Estimates for ideal, clean interfaces

fcc Cu (110) on a TiO2 (101) [I4_1/amd] substrate by ML-r2SCAN+rVV10 (remark: this method failed a lab check: work of separation) => ideal work of separation 1.04 J/m^2
P-Ti3AlC (111) on a monoclinic CuAl (001) substrate by ML-r2SCAN+rVV10 => ideal work of separation 3.33 J/m^2
hexagonal Ti2InN (0001) on a rhombohedral Ge4As2Te7 (0001) substrate by ML-r2SCAN+rVV10 (remark: this method failed a lab check: work of separation) => ideal work of separation 2.37 J/m^2
cubic Pd3Sn (110) on a body-centered cubic W (110) substrate by ML-r2SCAN+rVV10 => ideal work of separation 4.54 J/m^2
Cmcm La3TaO7(100) on P4/nmm CaHBr(001) by ML-r2SCAN+rVV10 => ideal work of separation 0.34 J/m^2
hexagonal PtSn (10-10) on an orthorhombic Bi2GeO5 (100) substrate by ML-r2SCAN+rVV10 (remark: this method failed a lab check: work of separation) => ideal work of separation 1.16 J/m^2
cubic Fe (100) on an A15 W (110) substrate by ML-r2SCAN+rVV10 => ideal work of separation 5.13 J/m^2
Be(0001) on Mg-ended KMgF3(001) (cubic perovskite structure) by ML-r2SCAN+rVV10 (remark: this method failed a lab check: a work of adhesion's change between two substrates) => ideal work of separation 0.37 J/m^2
Hf (0001)–VN (110) interface by ML-r2SCAN+rVV10 (remark: this method has passed no lab check, and failed one on pairs that react) => ideal work of separation 4.9 J/m^2
MgCu2-type ScNi2 (111) on a trigonal ZrTe2 (0001) substrate by ML-r2SCAN+rVV10 => ideal work of separation 1.5 J/m^2
cubic BaTe (100) on a cubic RuGe (100) substrate by ML-r2SCAN+rVV10 => ideal work of separation 1.48 J/m^2
orthorhombic CuSe2 (001) on a trigonal Pr2O2S (01-11) substrate by ML-r2SCAN+rVV10 (remark: this method failed a lab check: work of separation) => ideal work of separation 0.86 J/m^2
cubic CdTe (100) on a tetragonal PdS (001) substrate by ML-r2SCAN+rVV10 => ideal work of separation 0.9 J/m^2
D03 LaMg3 (100) on a trigonal Ti3O (10-11) substrate by ML-r2SCAN+rVV10 => ideal work of separation 2.34 J/m^2
P63/mmc Ti(10-11) on Pm-3m TmAu(110) by ML-r2SCAN+rVV10 => ideal work of separation 3.05 J/m^2
I-4 ZnIn2Te4(100) on Pn-3m Cu2O(110) by ML-r2SCAN+rVV10 => ideal work of separation 0.75 J/m^2
cubic Nb3Ge (100) on a rhombohedral LaAlO3 (01-12) substrate by ML-r2SCAN+rVV10 (remark: this method failed a lab check: work of separation) => ideal work of separation 2.63 J/m^2
hexagonal CdS (0001)B on an orthorhombic Ag5SbS4 (110) substrate by ML-r2SCAN+rVV10 => ideal work of separation 0.65 J/m^2
orthorhombic BaCO3 (101) on a rhombohedral NaN3 (01-12) substrate by ML-r2SCAN+rVV10 => ideal work of separation 0.41 J/m^2
orthorhombic BiTi8O7 (010) on an orthorhombic GaO2H (100) substrate by ML-r2SCAN+rVV10 (remark: this method failed a lab check: work of separation) => ideal work of separation 0.86 J/m^2
hexagonal Dy (0001) on a rhombohedral KTbS2 (10-14) substrate by ML-r2SCAN+rVV10 (remark: this method failed a lab check: work of separation) => ideal work of separation 1.44 J/m^2
TiAl3-type NbGa3 (112) on a trigonal AlPO4 (10-10) substrate by ML-r2SCAN+rVV10 (remark: this method failed a lab check: work of separation) => ideal work of separation 0.61 J/m^2
bct In (001) on a cubic Na2S (111) substrate by ML-r2SCAN+rVV10 (remark: this method failed a lab check: work of separation) => ideal work of separation 0.38 J/m^2
tetragonal Zr2Ni (110) on a body-centered cubic W (110) substrate by ML-r2SCAN+rVV10 => ideal work of separation 4.65 J/m^2
orthorhombic Cr3C2 (100) on a body-centered cubic W (100) substrate by ML-r2SCAN+rVV10 => ideal work of separation 5.41 J/m^2
hexagonal Hf (0001) on an orthorhombic Ti3B4 (001) substrate by ML-r2SCAN+rVV10 => ideal work of separation 3.47 J/m^2
hexagonal MnSb (10-10) on an orthorhombic Ca2SiO4 (100) substrate by ML-r2SCAN+rVV10 (remark: this method failed a lab check: work of separation) => ideal work of separation 0.46 J/m^2
B3 BeTe (110) on a SiO2 (100) [P4_12_12] substrate by ML-r2SCAN+rVV10 => ideal work of separation 1.25 J/m^2
body-centered cubic Na (111) on a tetragonal KN3 (100) substrate by ML-r2SCAN+rVV10 (remark: this method failed a lab check: work of separation) => ideal work of separation 0.35 J/m^2
cubic MgPd (111) on a trigonal ZrTe2 (0001) substrate by ML-r2SCAN+rVV10 => ideal work of separation 1.17 J/m^2
hexagonal NiSb (10-11) on an α-Li2O (111) substrate by ML-r2SCAN+rVV10 (remark: this method failed a lab check: work of separation) => ideal work of separation 0.91 J/m^2
B2 HoHg (111) on a cubic CaTe (100) substrate by ML-r2SCAN+rVV10 (remark: this method failed a lab check: work of separation) => ideal work of separation 0.99 J/m^2